a-Si₁₂As₃₉S₄₉ (at.%) / an ML model of a learned potential / density: 2.77 g/cm³
a-Si₀.₆₄Al₀.₃₁Y₀.₀₅O₁.₃₂N₀.₃₃ / an ML model of a learned potential / density: 2.74 g/cm³
a-Ge₃₈Si₂₁Te₄₁ (at.%) / an ML model of a learned potential / density: 4.74 g/cm³
a-Ge₃₃Si₉Te₂₃Se₃₅ (at.%) / an ML model of a learned potential / density: 4.53 g/cm³
a-Ga₅Si₁₈Sb₉Se₆₈ (at.%) / an ML model of a learned potential / density: 3.87 g/cm³
a-Ge₃₃Si₁₀Te₃₆Se₂₁ (at.%) / an ML model of a learned potential / density: 4.69 g/cm³
Ga₈₁Si₁₉ metallic glass (at.%) / an ML model of a learned potential / density: 4.52 g/cm³
a-Ga₁₁Si₂₁Te₄₇Se₁₀S₁₁ (at.%) / an ML model of a learned potential / density: 4.16 g/cm³
amorphous Mg50As30Al10Ta10 oxide / an ML model of a learned potential / density: 4.07 g/cm³
a-(Y₂O₃)₀.₄₂₇(SiO₂)₀.₄₇₃(Ta₂O₅)₀.₀₉₉ / an ML model of a learned potential / density: 4.86 g/cm³
a-Si₀.₆₄Al₀.₃₆O₁.₀₃N₀.₅₃ / an ML model of a learned potential / density: 2.72 g/cm³
a-Ga₁₃Sb₁₁Te₅₉Se₁₇ (at.%) / an ML model of a learned potential / density: 5.53 g/cm³